Rough figures, taken from calculations and perturbed at random

formula & symmetry & case & functional & result \\
\hline
cubic BAs & F-43m & As on B's site next to a vacancy of B & approximate DFT-HSE06 & E$_b$ (As$_\text{B}$ (q = +1) + V$_\text{B}$ (q = -2) → (As$_\text{B}$-V$_\text{B}$) (q = -1), energy cost of separating the pair) 2.34 eV \\
aluminum nitride (AlN) & - & Ga–Zn defect pair (Ga$_\text{Al}$–Zn$_\text{Al}$) & approximate DFT-HSE06 & E$_b$ (neutral defects, energy cost of separating the pair) 0.05 eV \\